These calculated values have been blurred a little, so none is exact.

With exchange and correlation described by approximate hybrid DFT (HSE06), the pairing energy (neutral pair from neutral constituents, positive = bound) for B on Si's site next to N on Si's site in diamond cubic Si (Fd-3m) is 1.30 eV.
The predicted relative energy of an interstitial in the bulk of GaAs (main interface site as zero) for an interstitial chlorine atom at the interface of In₀.₂₅Ga₀.₇₅As grown on (001)-oriented GaAs (2D concentration of 1.56×10¹⁴ atoms per cm²), using approximate DFT (r2SCAN), is about 0.43 eV.
In this work, the W_sep for Pm-3m YPd₃(100) with a Fm-3m ZrN(100) overlayer at the approximate r²SCAN+rVV10 level is 2.66 J/m^2.
The approximate r²SCAN+rVV10 with HSE06 band edges data give the conduction band offset ΔEc (positive if lower in GaS) for Immm Sr2PdO3(001) on P63/mmc GaS(0001) as 0.77 eV.
